Surrogate-model predictions

According to estimated r²SCAN+rVV10, Fm-3m PbSe(100) on I4/mcm TlInTe2(110) has a work of separation of 0.52 J m⁻².
At the estimated r²SCAN+rVV10 level, the orthorhombic SrGa₂Te₄(010)/TiO₂(110) (P4₂/mnm) interface shows a work of separation of 0.46 J m⁻².
At the estimated r²SCAN+rVV10 level, the hexagonal CuS(0001)/A15 Nb₃Au(111) interface shows a work of separation of 4.17 J m⁻².
At the estimated r²SCAN+rVV10 level, I4/mmm WSi2(001) on P42/mnm TiO2(100) (remark: this method failed a lab check: work of separation) shows a work of separation of 1.73 J m⁻².
According to estimated r²SCAN+rVV10, the monoclinic Ta₂Te₃(201̄)/tetragonal KInTe₂(110) interface (remark: this method failed a lab check: work of separation) has a work of separation of 0.25 J m⁻².
At the estimated r²SCAN+rVV10 level, the β-Co(110)/delafossite PtCoO₂(0001) interface shows a work of separation of 5.58 J m⁻².
According to estimated r²SCAN+rVV10, the face-centered cubic Rh(110)/CaCu5-type ThIr₅(101̄0) interface has a work of separation of 4.4 J m⁻².
According to estimated r²SCAN+rVV10, F-43m BeTe(110) on I-42d CuBSe2(101) has a work of separation of 0.68 J m⁻².
At the estimated r²SCAN+rVV10 level, Fm-3m Rb2O(110) on Ibam Ba2ZnAs2(010) shows a work of separation of 0.61 J m⁻².
According to estimated r²SCAN+rVV10, the trigonal Ag₂BaS₂(0001)/cubic HgF₂(111) interface has a work of separation of 0.59 J m⁻².
According to estimated r²SCAN+rVV10, Tl(0001)/W-ended WC(0001) (remark: this method has passed no lab check, and failed one on pairs that react) has a work of separation of 2.17 J m⁻².
At the estimated r²SCAN+rVV10 level, the body-centered cubic Nb(100)/tetragonal NbAs(103) interface shows a work of separation of 3.61 J m⁻².
At the estimated r²SCAN+rVV10 level, P42/mnm RuO2(100) on Fd-3m Si(110) (remark: this method failed a lab check: work of separation) shows a work of separation of 3.81 J m⁻².
According to estimated r²SCAN+rVV10, NiAl(110)/NaCl(001) (remark: this method failed a lab check: a work of adhesion's change between two substrates) has a work of separation of 0.34 J m⁻².
According to estimated r²SCAN+rVV10, the orthorhombic SiSe₂(010)/orthorhombic Al₄CO₄(010) interface has a work of separation of 0.32 J m⁻².
According to estimated r²SCAN+rVV10, Cmcm YGe(010) on P6/mmm NbB2(10-11) has a work of separation of 2.69 J m⁻².
At the estimated r²SCAN+rVV10 level, the rhombohedral Ti₈C₅(0001)/orthorhombic Fe₃C(010) interface shows a work of separation of 4.77 J m⁻².
According to estimated r²SCAN+rVV10, the hexagonal Zr(0001)/orthorhombic Cu₂ZnSiS₄(010) interface (remark: this method failed a lab check: work of separation) has a work of separation of 1.81 J m⁻².
According to estimated r²SCAN+rVV10, CuAu(101)/corundum-structured Al₂O₃(011̄2) (remark: this method failed a lab check: a work of adhesion's change between two substrates) has a work of separation of 0.93 J m⁻².
According to estimated r²SCAN+rVV10, the C49 HfGe₂(010)/cubic YPd₃(100) interface has a work of separation of 3.44 J m⁻².
At the estimated r²SCAN+rVV10 level, the cubic Nb₃Al₂C(100)/face-centered cubic Al(100) interface shows a work of separation of 3.29 J m⁻².
According to estimated r²SCAN+rVV10, Pm-3m ZrRu(110) on Pmn21 WTe2(001) has a work of separation of 1.71 J m⁻².
According to estimated r²SCAN+rVV10, the orthorhombic Ti₃B₄(001)/tetragonal AgAuF₄(110) interface (remark: this method failed a lab check: work of separation) has a work of separation of 5.33 J m⁻².
At the estimated r²SCAN+rVV10 level, Fd-3m ScNi2(100) on I41/a ZrGeO4(001) (remark: this method failed a lab check: work of separation) shows a work of separation of 2.88 J m⁻².